Learned estimates of DFT results for materials that may not exist (not calculations)

Interstitial P in BeGeP2 in I-42d was studied in ML-hybrid DFT (HSE06) (remark: further charges may be stable), where its (0/-) CTL above the VBM equals 1.23 eV.